Surrogate-model predictions

ML-r²SCAN+rVV10 gives Pnma CaSnO3(001) on I-42d CuInS2(110) a work of separation of 1.07 J/m².

ML-r²SCAN+rVV10 gives CrI3(0001) [R-3] with a PtTe(0001) [R-3m] overlayer (remark: this method failed a lab check: work of separation) a work of separation of 0.35 J/m².

ML-r²SCAN+rVV10 gives KF(100) [Fm-3m] with a CuMnAs(100) [P4/nmm] overlayer (remark: this method failed a lab check: work of separation) a work of separation of 0.51 J/m².

ML-r²SCAN+rVV10 predicts that K3OI(100) [Pm-3m] with a ZrSi(010) [Cmcm] overlayer (remark: this method failed a lab check: work of separation) has a work of separation of 1.36 J/m².